{"compound": "amorphous Hf₀.₅₃P₀.₂₂Si₀.₁₈Ta₀.₀₇O₂.₁₄₅", "method": "ML-r2SCAN", "remark": "a learned potential made the glass", "static dielectric constant": 10.3}
{"compound": "HfCu₄Si", "space_group": "R3m", "method": "ML-r2SCAN", "predicted band gap [eV]": 0.00}
{"compound": "ordered MgTe₀.₅Se₀.₅", "space_group": "Pmmn", "method": "ML-r2SCAN+rVV10", "energy of formation [eV per atom]": -1.21}
{"compound": "HfZr₂N(100) surface", "space_group": "P4/nmm", "method": "an ML model of the study of adsorption in HSE06 (starting from r2SCAN's structures)", "adsorption energy of O by HSE06 [eV]": -3.36}
{"compound": "ZnDy2O4", "space_group": "Pnma", "system": "at 300 K", "method": "ML-r2SCAN", "isotopically pure lattice thermal conductivity [W/(m K)]": 4.2}
{"compound": "amorphous La₀.₅Sr₀.₃₉Si₀.₁₁O₁.₃₆", "method": "an ML model of a learned potential", "density [g/cm³]": 5.06}
{"compound": "MgGa₂GeN₄", "space_group": "I-42m", "system": "Ga–Mg exchange defect, charge: 0", "method": "ML-r2SCAN", "energy to exchange two nearby atoms [eV]": 0.47}
{"compound": "La6Th4CoGeC18", "space_group": "C2/m", "system": "(010) surface", "method": "ML-r2SCAN", "work function [eV]": 2.53}
{"compound": "amorphous Zr₀.₇W₀.₂₃Si₀.₀₇O₂.₂₃", "method": "ML-r2SCAN", "remark": "a learned potential made the glass", "static dielectric constant": 17.8}
{"compound": "cubic PbTe(110) on cubic Ca₂Nb₂O₇(110)", "method": "ML-r2SCAN+rVV10", "remark": "this method failed a lab check", "work of separation [J/m²]": 0.40}
{"compound": "Ti₂Ga in contact with BP(110)", "method": "ML-r2SCAN with HSE06 band edges", "remark": "this method failed a lab check", "electron barrier [eV]": 1.13}
{"compound": "Zn2SbTe", "space_group": "P63/mmc", "system": "(10-10) surface", "method": "ML-RPBE", "adsorption energy of O by RPBE [eV]": 0.74}
{"compound": "Ba₃SrSb₂O₉", "space_group": "P-1", "method": "ML-r2SCAN", "shear modulus [GPa]": 39.0}
{"compound": "cubic Pt(111) on rhombohedral HgIn(10-14)", "method": "ML-r2SCAN+rVV10", "remark": "this method failed a lab check", "work of separation [J/m²]": 2.91}
{"compound": "YAs on GaN(10-10)", "method": "ML-r2SCAN", "interface energy [J/m²]": 1.45}
{"compound": "cubic TmAu(100) on hexagonal Co(10-10)", "method": "ML-r2SCAN+rVV10", "remark": "this method failed a lab check", "work of separation [J/m²]": 3.73}